Crystal  Space group  Case  Theory  Remark  Result
TaPt2/Si(111) contact, with Al segregation  -  -  ML-DFT (r2SCAN)  -  interface energy 0.12 J/m²
interface of In0.25Ga0.75As with AlAs0.6875Sb0.3125, (001) orientation, at the in-plane lattice constant of InP  -  -  ML-HSE06 + spin-orbit coupling  this method failed a lab check  electron barrier from the first layer into the second 0.70 eV
zirconium(IV) bromide (ZrBr4)  P2/c  (010) slab, from the bulk band edges  ML-r²SCAN+rVV10  -  ionization potential 7.43 eV
melt-quenched amorphous Sn3Se97  -  -  ML-r²SCAN+rVV10  a learned potential made the glass  formation energy 0.06 eV/atom
melt-quenched amorphous Ge0.79Al0.18Sc0.03O1.048N0.564  -  -  ML-hybrid DFT (HSE06)  a learned potential made the glass  predicted gap with tail states 3.60 eV
La3SbS(33-1) surface  C2/c  -  ML-r²SCAN+rVV10  -  work function 2.91 eV
amorphous Si45B38Ga17 oxide  -  -  ML-DFT (r2SCAN)  a learned potential made the glass  static dielectric constant 4.42
CdAu2SiSe2S2  C2  -  ML-DD-RSH-CAM with spin-orbit coupling  -  predicted band gap 2.57 eV
titanium (Ti)  P63/mmc  isolated Nb solute atom  ML-DFT (r2SCAN)  -  heat of solution from its element 0.39 eV
Ge2B2O7  P41212  -  ML-DFT (r2SCAN)  -  energy of formation -2.06 eV per atom
C4H4MnF8O2  P21/c  -  ML-r²SCAN+rVV10  -  mean electron mass 11.7 electron masses
amorphous Ga0.6Sc0.4O1.5 on monolayer MoSe2  -  -  ML-r²SCAN with hybrid band edges  a learned potential made the glass; this method failed a lab check  electron barrier 0.97 eV
SrTa2O4(130) surface  Cmcm  -  ML-DFT (r2SCAN)  -  work function 2.22 eV
Lu12SbAsSO17  Imm2  -  ML-r²SCAN+D4  -  energy of formation -3.45 eV per atom
Y5CuAgBi  Fmmm  -  ML-DFT (r2SCAN)  -  energy of formation -0.38 eV per atom
IrTe2/monolayer ZrNCl junction  -  -  ML-r²SCAN+rVV10  -  unrelaxed work of separation 0.22 J/m²
Li2Nb15CoGe8W4  P42/nnm  -  ML-DFT (r2SCAN)  -  predicted band gap 0.00 eV
NaBa2B17C  P4mm  -  ML-DFT (r2SCAN)  -  bulk modulus 148 GPa
Y3TlC(100) surface  Pm-3m  -  ML-r²SCAN+rVV10  -  work function 3.11 eV
Sr14Mn14ZnAs14O8  Cm  at a temperature of 300 K  ML-DFT (r2SCAN)  -  isotopically pure lattice thermal conductivity 3.14 W/(m K)
amorphous Mg57Sb43 oxide  -  -  ML-r²SCAN+rVV10  a learned potential made the glass  formation energy -2.24 eV/atom
SrMgHf2S6  C2/m  -  ML-hybrid DFT (HSE06)  -  electronic permittivity 5.37
ordered Sn0.25Si0.75Se  Pm  -  ML-r²SCAN+rVV10  -  bulk modulus 30.6 GPa
orthorhombic HfSi(001) contact to monoclinic AlGa3N4(010) [wurtzite (11-20)]  -  -  ML-r²SCAN+rVV10 with HSE06 band edges  this method failed a lab check  electron barrier 1.27 eV